Machine-learning estimates for real and hypothetical materials (not first-principles results)

ML-r²SCAN+U run on trigonal GaAlVF6 (P312) finished: effective mass of holes = 31 m_e
ML-r2SCAN run on AgSnGaF6 (P-31c) finished: effective mass of holes = 2.5 m_e
ML-r²SCAN+rVV10 run on triclinic Sc2Tl3CrSe2S4 (P-1) finished: effective mass of holes = 0.5 m_e
ML-r²SCAN+rVV10 run on monoclinic (NH4)2S5 (P21/c) finished: effective mass of holes = 4 m_e
ML-r²SCAN+rVV10 run on Cu(IO3)2 (P21/m) finished: effective mass of holes = 9 m_e
ML-r²SCAN+rVV10 run on monoclinic C14H12F2Cu2N6 (C2/c) finished: effective mass of holes = 13 m_e
ML-r2SCAN run on trigonal CdAs2O6 (cadmium metaarsenate) (P-31m) finished: effective mass of holes = 2.6 m_e
ML-r²SCAN+U run on monoclinic LiMo3O8 (C2/m) finished: effective mass of holes = 6 m_e
ML-r²SCAN+rVV10 run on tetragonal AuIn5Se4S4 (P-42m) finished: effective mass of holes = 1.4 m_e
ML-r2SCAN run on orthorhombic Si2BAs (Pna21) finished: effective mass of holes = 0.3 m_e
ML-r2SCAN run on tetragonal BaScO2F (P4/nmm) finished: effective mass of holes = 2.1 m_e
ML-r²SCAN+rVV10 run on tetragonal TlBr2F (P4/mmm) finished: effective mass of holes = 1.3 m_e
ML-r2SCAN run on Na4CaU3As8 (R-3m) finished: effective mass of holes = 1.7 m_e
ML-r2SCAN run on Sr3AgInO6 (R-3c) finished: effective mass of holes = 4 m_e
ML-r2SCAN run on tetragonal Si2Bi2O7 (I-42d) finished: effective mass of holes = 1.6 m_e
ML-r²SCAN+U run on monoclinic VO(PO4) (vanadyl phosphate) (Cc) finished: effective mass of holes = 4 m_e